Estimated by a model fitted to DFT

With surrogate HSE06, we obtain for Ca on Hf's site next to W on Hf's site in polar orthorhombic HfO2 (remark: shallow levels aren't counted) a transition level for -2/-3 relative to the VBM of 5.13 eV.
With ML-estimated HSE06, we obtain for a Ca_Al substitution next to an O atom at an interstitial site in alpha-Al2O3 [R-3c] (remark: shallow levels aren't counted) a transition level above valence band (0/-1) of 1.89 eV.